These calculated values have been blurred a little, so none is exact.

If you need the energy difference ΔE (substitutional site in the 2nd Ge atomic plane minus main interfacial site) for B_Ge or B_Si at the Si0.5Ge0.5/Ge(001) heterointerface (1.55 x 10^14 cm^-2) (remark: the alloy is an ordered stand-in), approximate r2SCAN gives about 0.1 eV.
If approximate HSE06 is used for N on S's site next to O on S's site in 2H-MoS2 (P63/mmc) (remark: N_S–O_S(0) has its parts in two layers), the resulting E_CBM - E(-1/0) is about 1.5 eV.
The relative energy of the most stable configuration found at 4.01 Å separation (q = +2, closest pair set to zero) obtained with approximate r2SCAN for As on Ge's site next to As on Ge's site in diamond-cubic Ge (Fd-3m) is -0.28 eV.
For reference, the approximate r2SCAN E(dopant in In0.5Al0.5P) − E(dopant in In0.5Ga0.5P) for substitutional Se on the P site at the In0.5Al0.5P/In0.5Ga0.5P(001) interface (1.55 x 10^14 cm^-2) is about 0.0 eV.
With approximate r2SCAN, the segregation energy per point defect for a Σ5(310) grain boundary in Cu with S in hole 1 is about -0.42 eV.
Entry for a carbon dopant on an oxygen site paired with a zirconium dopant on a hafnium site in monoclinic HfO2 (P21/c, #14): approximate r2SCAN relative energy of the most stable configuration found at 3.84 Å separation (q = -2, closest pair set to zero) = about 0.2 eV.
For a system consisting of a sulfur dopant on an oxygen site paired with a tin dopant on a hafnium site in monoclinic HfO2 (P21/c, #14) (remark: the host may rearrange around S_O–Sn_Hf(+6); S_O–Sn_Hf(+6) may not be converged; a level of S_O–Sn_Hf may be missing), the approximate HSE06 E_CBM - E(+4/+6) is 4.01 eV.
[approximate HSE06] The complex binding energy for neutral defects (energy released on pairing) for a tellurium dopant on a phosphorus site paired with a zinc dopant on a gallium site in GaP is about 3.6 eV.
Approximate r2SCAN+rVV10 with HSE06 band edges puts the barrier height for holes going from K2Se3 to PbTiO3 for orthorhombic K2Se3(110)/tetragonal PbTiO3(100) at about 0.43 eV.
The max. ETS over solute jumps that approximate r2SCAN assigns to vacancy-mediated silicon diffusion on the copper sublattice in Cu is about 0.8 eV.
Going by approximate r2SCAN, the segregation energy relative to bulk germanium for a substitutional Bi impurity (Ge or Si site) at the Ge-on-Si(110) interface (1.59 x 10^14 cm^-2) should be 0.05 eV.
[approximate r2SCAN+rVV10 with HSE06 band edges] The barrier height for electrons going from In2Si2O7 to As2Te3 for monoclinic As2Te3(201)/thortveitite-type In2Si2O7(110) is -0.61 eV.
Approximate HSE06 | a carbon dopant on a nitrogen site paired with a gallium dopant on an aluminum site in AlN | complex binding energy for neutral defects (energy released on pairing) | -0.2 eV
With the approximate HSE06 functional, the complex binding energy for (N_O–F_i)[0] formed from N_O[+1] + F_i[-1] (energy released on pairing) for N on O's site next to interstitial F in monoclinic HfO2 (P21/c) (remark: N_O–F_i(0) can rearrange into a lower defect; N_O–F_i can rearrange into a lower defect; F_i can rearrange into a lower defect) works out to about 1.56 eV.
Applied to ZnSSe (56.25% Se)/MgSSe (50% Se) on a (110) MgS0.875Se0.125 substrate, approximate HSE06 + spin-orbit coupling gives the barrier height for electrons going from ZnS0.4375Se0.5625 to MgS0.5Se0.5 as about 0.65 eV.
Checked the approximate HSE06 migration barrier in all three dimensions for interstitial hafnium (Hf_i) diffusion in GaAs (charge state +2, unpaired electrons: 2) (remark: The search reached its limit of time before it had tried every likely hop, so a lower path is likelier than usual; If the spin changes on the way, to 0 unpaired electrons, the barrier in r2SCAN could be as low as 0.98 eV; If the spin changes on the way, to 0 unpaired electrons, the barrier in HSE06 could be as low as 1.01 eV) and got 2.12 eV.
Our approximate r2SCAN+rVV10 with HSE06 band edges estimate of the barrier height for electrons going from MgS to ZnAl2O4 for cubic ZnAl2O4(100)/cubic MgS(100) is about 0.57 eV.
